Machine-learning estimates for real and hypothetical materials:

WRbSbO6 (P4122), (W_Sb + Sb_W) defect complex, charge: 0 by ML-r2SCAN → ΔE for site exchange of a nearby atom pair 1.4 eV
Pd11Mo3In3 (I422), (In_Pd + Pd_In) defect complex, charge: 0 by ML-r2SCAN → ΔE for site exchange of a nearby atom pair 0.7 eV
Cu9Si3Pd4 (P321), Pd and Cu on each other's sites, charge: 0 by ML-r2SCAN → ΔE for site exchange of a nearby atom pair 0.2 eV
Pt3ZrMg2 (P4/mmm), (Zr_Pt + Pt_Zr) defect complex, charge: 0 by ML-r2SCAN → ΔE for site exchange of a nearby atom pair 2.4 eV
NpAcCs2S6 (Fm-3m), (Ac_Cs + Cs_Ac) defect complex, charge: 0 by ML-r2SCAN → ΔE for site exchange of a nearby atom pair 1.2 eV
TiBaO3 (Pnma), (Ba_Ti + Ti_Ba) defect complex, charge: 0 by ML-r2SCAN → ΔE for site exchange of a nearby atom pair 6.2 eV
ZnScGe (P63/mmc), (Ge_Zn + Zn_Ge) defect complex, charge: 0 by ML-r2SCAN → ΔE for site exchange of a nearby atom pair 1.0 eV
Cd3ZnTe4 (I-42d), Zn and Cd on each other's sites, charge: 0 by ML-r²SCAN+rVV10 → ΔE for site exchange of a nearby atom pair 0.0 eV
AuCo (P-3m1), (Au_Co + Co_Au) defect complex, charge: 0 by ML-r2SCAN → ΔE for site exchange of a nearby atom pair 0.5 eV
SnMn2S4 (Pnma), (Sn_Mn + Mn_Sn) defect complex, charge: 0 by ML-r2SCAN → ΔE for site exchange of a nearby atom pair 1.1 eV
TiSi2O5 (P1), (Si_Ti + Ti_Si) defect complex, charge: 0 by ML-r2SCAN → ΔE for site exchange of a nearby atom pair 2.7 eV
Ir2Y5 (C2/c), (Ir_Y + Y_Ir) defect complex, charge: 0 by ML-r2SCAN → ΔE for site exchange of a nearby atom pair 4.8 eV
Al7GaS12 (R-3), (Al_Ga + Ga_Al) defect complex, charge: 0 by ML-r2SCAN → ΔE for site exchange of a nearby atom pair -0.1 eV
PdRbTe (C2/m), (Pd_Rb + Rb_Pd) defect complex, charge: 0 by ML-r2SCAN → ΔE for site exchange of a nearby atom pair 2.7 eV
NbW4C4 (I4/m), (Nb_W + W_Nb) defect complex, charge: 0 by ML-r2SCAN → ΔE for site exchange of a nearby atom pair 0.0 eV
Bi4IrNi3Pm2 (P-4m2), (Ni_Ir + Ir_Ni) defect complex, charge: 0 by ML-r2SCAN → ΔE for site exchange of a nearby atom pair 0.0 eV
CoZnFe6 (P4/mmm), (Zn_Co + Co_Zn) defect complex, charge: 0 by ML-r2SCAN → ΔE for site exchange of a nearby atom pair 0.0 eV
VTiCo3O7 (I4mm), interchange of one Ti atom and one V atom, charge: 0 by ML-r²SCAN+U → ΔE for site exchange of a nearby atom pair -0.1 eV
AgGaSe2 (I-42d), Ag and Ga on each other's sites, charge: 0 by ML-r²SCAN+rVV10 → ΔE for site exchange of a nearby atom pair 1.5 eV
Cs2MnS2 (Ibam), Mn and Cs on each other's sites, charge: 0 by ML-r²SCAN+rVV10 → ΔE for site exchange of a nearby atom pair 3.3 eV
Cs4KLiFe2F12 (R-3m), Cs and K on each other's sites, charge: 0 by ML-r²SCAN+U → ΔE for site exchange of a nearby atom pair 1.1 eV
GaCaSr10O8 (Cmc21), (Ca_Ga + Ga_Ca) defect complex, charge: 0 by ML-r2SCAN → ΔE for site exchange of a nearby atom pair 2.0 eV
Ga2MgGeO6 (P-1), (Ge_Ga + Ga_Ge) defect complex, charge: 0 by ML-r2SCAN → ΔE for site exchange of a nearby atom pair 0.8 eV
Sc5Zr7SbAs2 (P21), (Sc_As + As_Sc) defect complex, charge: 0 by ML-r2SCAN → ΔE for site exchange of a nearby atom pair 1.7 eV
GaTi2Si3 (Pmmn), (Ga_Si + Si_Ga) defect complex, charge: 0 by ML-r2SCAN → ΔE for site exchange of a nearby atom pair 0.1 eV
Zr4Ta2C5 (C2/m), Ta and Zr on each other's sites, charge: 0 by ML-r2SCAN → ΔE for site exchange of a nearby atom pair 0.2 eV
Ti3Pr4O12 (R-3), (Pr_Ti + Ti_Pr) defect complex, charge: 0 by ML-r2SCAN → ΔE for site exchange of a nearby atom pair 3.3 eV
CeZr9Ga21B3W (Cm), (Ce_W + W_Ce) defect complex, charge: 0 by ML-r2SCAN → ΔE for site exchange of a nearby atom pair 2.1 eV
KAgS (Pnma), (K_Ag + Ag_K) defect complex, charge: 0 by ML-r²SCAN+rVV10 → ΔE for site exchange of a nearby atom pair 1.3 eV
GaAlO3 (P63/mmc), (Ga_Al + Al_Ga) defect complex, charge: 0 by ML-r2SCAN → ΔE for site exchange of a nearby atom pair 0.1 eV
AuMoY2 (P-62m), (Au_Mo + Mo_Au) defect complex, charge: 0 by ML-r2SCAN → ΔE for site exchange of a nearby atom pair 1.0 eV
Hg3As4O8 (P2/c), (As_Hg + Hg_As) defect complex, charge: 0 by ML-r2SCAN → ΔE for site exchange of a nearby atom pair 2.1 eV